Rough figures, taken from calculations and perturbed at random

formula & symmetry & system & theory & remark & result \\
\hline
ferroelectric orthorhombic HfO2 & - & vacant O site beside a vacant Hf site & approximate HSE06 & v_Hf–v_O(-4) may not be converged; v_Hf–v_O(-6) may not be converged & location of ε(-4/-6) above the valence band edge 5.91 eV \\
4H-SiC & P63mc & O interstitial and the O interstitial on neighbouring sites & approximate HSE06 & - & binding energy associated with O_i(-2) + O_i(0) → O_i–O_i(-2) 1.58 eV \\
InP & - & Cl interstitial in charge state +1, zinc-blende & approximate r2SCAN & - & migration barrier (in all three dimensions) 1.53 eV \\
BN & F-43m & Mg on B's site next to a vacancy of N & approximate HSE06 & v_N can rearrange into a lower defect & complex binding energy for total charge -1 3.5 eV \\
GaN & P63mc & Fe_Ga–V_Ga complex in the -3 charge state, wurtzite, unpaired electrons: 5 & approximate r2SCAN & - & migration enthalpy (within the (0 0 1) plane) 1.73 eV \\
hexagonal La2O3 & P-3m1 & N substituting for O & approximate HSE06 & the host may rearrange around N_O(+7); N_O(+7) may not be converged; the host may rearrange around N_O(+5); N_O(+5) may not be converged & ε(+7/+5) referenced to the valence band edge 0.46 eV \\
bixbyite Sc2O3 & - & Ru_int(+2) & approximate r2SCAN & At the highest saddle the closed shell isn't the lowest electronic state; If the spin changes on the way, to 2 unpaired electrons, the barrier in r2SCAN could be as low as 3.01 eV; If the spin changes on the way, to 2 unpaired electrons, the barrier in HSE06 could be as low as 3.08 eV & migration barrier (in all three dimensions) 3.47 eV \\
low quartz (SiO2) & - & substitutional C on the Si site and an extra K atom between lattice sites on neighbouring sites & approximate HSE06 & - & binding energy of the pair in charge state +2 0 eV \\
sapphire (Al2O3) & - & Si_Al-V_O pair & approximate HSE06 & Si_Al–v_O can rearrange into a lower defect & (+1/-1) level measured from the valence band maximum 6.27 eV \\
w-AlN & - & Y in place of one Al atom paired with a missing N atom & approximate HSE06 & - & neutral-state association energy 0.61 eV \\
monoclinic ZrO2 & - & Ta substituting for Zr next to one Mg atom in place of a host Zr atom & approximate HSE06 & the host may rearrange around Mg_Zr–Ta_Zr(+2); the host may rearrange around Mg_Zr(+1) & energy lowering upon pairing, Mg_Zr(+1) + Ta_Zr(+1) → Mg_Zr–Ta_Zr(+2) 0.21 eV \\
β-Si3N4 & - & empty N lattice site paired with the V_Si defect at nearest-neighbour distance & approximate HSE06 & v_Si can rearrange into a lower defect & binding energy (attraction positive) for v_N(+2) + v_Si(0) → v_N–v_Si(+2) 3.8 eV \\
tetragonal rutile SnO2 & - & nearest-neighbour configuration of substitutional Ta on the Sn site and Al at a site normally held by Sn & approximate HSE06 & - & binding energy of the pair in charge state 0 0.35 eV \\
CoSi2 & - & F atom at an interstitial site, fluorite-type & approximate r2SCAN & The final single points moved r2SCAN's barrier by -0.30 eV, so it depends on the k-points, or on which electronic state a run finds & activation energy for migration (in all three dimensions) 1.47 eV \\
zircon-type ZrSiO4 & - & F_O-P_Si complex & approximate HSE06 & - & pair binding energy for a Fermi level at mid-gap -1.08 eV \\
silicon & - & vacancy-mediated Ga_Si (V_Si partner) in charge state 0, unpaired electrons: 1 & approximate r2SCAN & - & migration energy (in all three dimensions) 1.28 eV \\
molybdenite (MoS2) & P63/mmc & C on S's site next to interstitial H & approximate HSE06 & - & binding energy with the Fermi level at mid-gap 3.46 eV \\
zinc-blende GaP & F-43m & Zn on Ga's site next to a vacancy of P & approximate HSE06 & v_P can rearrange into a lower defect & pair binding energy at total charge 0 1.35 eV \\
wurtzite BeO & - & B on Be's site next to F on O's site & approximate HSE06 & B_Be–F_O can rearrange into a lower defect & energy gain upon B_Be(0) + F_O(+1) → B_Be–F_O(+1) 1.08 eV \\
zinc-blende GaSb & F-43m & complex of Be at a site normally held by Ga and a single Te atom replacing Sb at nearest-neighbour separation & approximate HSE06 & - & binding energy (positive if they attract) (Be_Ga(-1) + Te_Sb(+1) → Be_Ga–Te_Sb(0)) -0.05 eV \\
Pt & Fm-3m & Co_Pt with a neighbouring V_Pt, fcc & approximate r2SCAN & In r2SCAN the guest polarises the host, so that the supercell has 24 Bohr magnetons at the lowest form, and 20 at the saddle; The program warned of saddle_point at the lowest form or on the highest hop, so an electronic state may not be the lowest & long-range migration barrier (in all three dimensions) 0.89 eV \\
rutile TiO2 & - & +2 state of Pd on interstitial sites & approximate HSE06 & - & kinetic barrier to long-range diffusion (along [0 0 1]) 1.04 eV \\
LaAlO3 & - & -1 state of interstitially diffusing P, rhombohedral & approximate r2SCAN & r2SCAN's barrier changed by -0.32 eV from the smaller supercell to the larger, so it may not be converged in the cell's size & diffusion barrier (in all three dimensions) 1.07 eV \\
bixbyite In2O3 & - & substitutional zirconium on the indium sublattice beside magnesium on the indium site & approximate HSE06 & - & pair binding energy (Mg_In(0) + Zr_In(+1) → Mg_In–Zr_In(+1)) 0.01 eV \\